Predictions of a model fitted to DFT for possibly hypothetical materials (not first-principles results)

| formula | symmetry | theory | result |
|---|---|---|---|
| RbBiCoCl6 | C2 | ML-r2SCAN+U+rVV10 | hole mass 9 mₑ |
| calcium bromide iodide | P-3m1 | ML-HSE06 with spin-orbit coupling where it matters, averaged at 300 K | average effective mass of holes with the HSE06 hybrid functional 1.2 mₑ |